Output of a DFT surrogate for materials that may not exist (not calculations)

According to ML-HSE06 hybrid DFT, Sr3Cl2F4 (I4/mmm) has an estimated Eg of 7.49 eV.
According to ML-HSE06 hybrid DFT, LaZrCoPdSb2 (R3m) has an estimated Eg of 0.98 eV.
According to ML-GW (G₀W₀@r2SCAN), Sm2YAu3Sb4 (Cc) (remark: 4f levels left out) has an estimated Eg of 0.80 eV.
According to ML-HSE06 hybrid DFT, CsCeCu2F8 (P21/c) has an estimated Eg of 1.91 eV.
At the ML-G0W0 with spin-orbit coupling level, BaNb(PO4)2 (C2/m) shows an estimated Eg of 2.93 eV.
At the ML-GW (G₀W₀@r2SCAN) level, CaInSbSe (R3m) shows an estimated Eg of 1.25 eV.
According to ML-HSE06 hybrid DFT, Na2CeScSe4 (P2/m) has an estimated Eg of 2.24 eV.
According to ML-HSE06 hybrid DFT, AuBS2 (I-42d) has an estimated Eg of 2.37 eV.
According to ML-HSE06 hybrid DFT, C13H12Br2O3 (P-1) has an estimated Eg of 3.94 eV.
At the ML-HSE06 with spin-orbit coupling level, BiIn4Te3 (I4/m) shows an estimated Eg of 0.00 eV.
According to ML-HSE06 hybrid DFT, Na4Ta3Te4AsO24 (P1) has an estimated Eg of 3.45 eV.
According to ML-HSE06 hybrid DFT, Pt15H11I2MnN3 (P-1) has an estimated Eg of 0.00 eV.
At the ML-HSE06 hybrid DFT level, Hg4ZnAs2Br4 (I-4) shows an estimated Eg of 2.17 eV.
At the ML-HSE06 hybrid DFT level, K3As5Pb5F2 (P63mc) shows an estimated Eg of 0.61 eV.
According to ML-GW (G₀W₀@HSE06), Rb4Ca3TeO8 (P21) has an estimated Eg of 5.35 eV.
According to ML-HSE06 hybrid DFT, Li2LaSbSe4 (R-3m) has an estimated Eg of 1.70 eV.